Machine-learning estimates (not calculations).

With ML-r2SCAN meta-GGA, we obtain for glassy B₇Co₈₁Fe₉Zr₃ (remark: a learned potential made the glass) a ΔE_f of 0.06 eV/atom. With ML-r2SCAN+rVV10, we obtain for B₀.₄₇Al₀.₂₈Hf₀.₁₅Sc₀.₁O₁.₅₇₅ glass (remark: a learned potential made the glass) a ΔE_f of -3.07 eV/atom. With ML-r2SCAN meta-GGA, we obtain for glassy B₂₇Cu₃₄Ni₃₉ (remark: a learned potential made the glass) a ΔE_f of -0.04 eV/atom. With ML-r2SCAN+rVV10, we obtain for amorphous Ta59Cu41 oxide (remark: a learned potential made the glass) a ΔE_f of -2.55 eV/atom. Calculations on Ge₅₄Sb₉Si₇Te₃₀ glass with ML-r2SCAN+rVV10 (remark: a learned potential made the glass) yield a ΔE_f of 0.11 eV/atom. With ML-r2SCAN+rVV10, we obtain for amorphous Ge31In28As13Te28 (remark: a learned potential made the glass) a ΔE_f of -0.06 eV/atom. Calculations on Al₂₈H₁₇N₅₅ glass (2.031 g/cm3) with ML-r2SCAN+rVV10 (remark: a learned potential made the glass) yield a ΔE_f of -1.02 eV/atom. With ML-r2SCAN+rVV10, we obtain for Si–H glass (71 at.% Si and 29 at.% H, 2.019 g/cm3) (remark: a learned potential made the glass) a ΔE_f of 0.22 eV/atom. With ML-r2SCAN+rVV10, we obtain for amorphous Al89La11 oxide (remark: a learned potential made the glass) a ΔE_f of -3.30 eV/atom. With ML-r2SCAN+rVV10, we obtain for Si₀.₈₉Zr₀.₁₁OxNy glass (N/(N+O) = 0.44) (remark: a learned potential made the glass) a ΔE_f of -2.09 eV/atom. With ML-r2SCAN+rVV10, we obtain for As₂₅S₅₈Se₁₁Si₆ glass (remark: a learned potential made the glass) a ΔE_f of -0.12 eV/atom. Calculations on In₀.₅₅Al₀.₂₈Sn₀.₁₇O₁.₅₈₅ glass with ML-r2SCAN+rVV10 (remark: a learned potential made the glass) yield a ΔE_f of -2.16 eV/atom. With ML-r2SCAN+rVV10, we obtain for Sn₀.₄₈Al₀.₃₆Ga₀.₁₆O₁.₇₄ glass (remark: a learned potential made the glass) a ΔE_f of -2.25 eV/atom. With ML-r2SCAN+rVV10, we obtain for Ge₄₆S₃₁Se₂₃ glass (remark: a learned potential made the glass) a ΔE_f of -0.17 eV/atom. With ML-r2SCAN+rVV10, we obtain for Ge₅In₁₆Se₆₂Te₁₇ glass (remark: a learned potential made the glass) a ΔE_f of -0.20 eV/atom. With ML-r2SCAN+rVV10, we obtain for Ta₀.₇Al₀.₂Si₀.₁O₂.₂₅ glass (remark: a learned potential made the glass) a ΔE_f of -3.04 eV/atom.